Machine-learning estimates, not calculations

ML-estimated HSE run on C [Fd-3m], Cl on C's site next to Si on C's site (remark: shallow levels aren't counted) finished: triple donor level (3+/2+) above E_v = 1.02 eV
ML-predicted HSE run on zinc-blende ZnS [F-43m], Ge on Zn's site next to Ti on Zn's site (remark: shallow levels aren't counted) finished: transition level (4+/3+) above E_v = 0.45 eV
ML-estimated HSE run on zinc-blende cadmium telluride [F-43m], carbon-germanium pair (C_Te–Ge_Cd) (remark: shallow levels aren't counted) finished: transition level (0/2−) above E_v = 1.4 eV
ML-HSE run on wurtzite aluminum nitride, carbon-nitrogen pair (C_i–N_i) (remark: shallow levels aren't counted) finished: transition level (3+/+) above E_v = 1.1 eV
surrogate HSE run on zinc-blende gallium(III) phosphide [F-43m], potassium-nickel pair (K_Ga–Ni_i) (remark: shallow levels aren't counted) finished: double acceptor level (−/2−) above E_v = 1.31 eV
ML-estimated HSE run on HfZrO4 [Pc], Sc on Zr's site next to Ti on Hf's site, an ordered alloy (remark: shallow levels aren't counted) finished: triple acceptor level (2−/3−) above E_v = 5.25 eV
ML-predicted HSE run on hafnon (hafnium orthosilicate), copper-germanium pair (Cu_Si–Ge_Si) (remark: shallow levels aren't counted) finished: triple acceptor level (2−/3−) above E_v = 3.78 eV
ML-estimated HSE run on rutile titania [P42/mnm], selenium-vacancy pair (Se_O–V_O) (remark: shallow levels aren't counted) finished: transition level (2+/0) above E_v = 3.2 eV
surrogate HSE run on B3 aluminum arsenide, carbon-magnesium pair (C_As–Mg_Al) (remark: shallow levels aren't counted) finished: double acceptor level (−/2−) above E_v = 0.2 eV
ML-estimated HSE run on beta-gallium(III) oxide, niobium-sulfur pair (Nb_Ga–S_O) (remark: shallow levels aren't counted) finished: transition level (6+/4+) above E_v = 0.75 eV
surrogate HSE run on Cu2O [Pn-3m], F on O's site next to a vacancy of O (remark: shallow levels aren't counted) finished: donor level (+/0) above E_v = 0.95 eV
estimated HSE run on zinc-blende ZnSe [F-43m], Cl on Se's site next to Ge on Zn's site (remark: shallow levels aren't counted) finished: transition level (3+/+) above E_v = 0.61 eV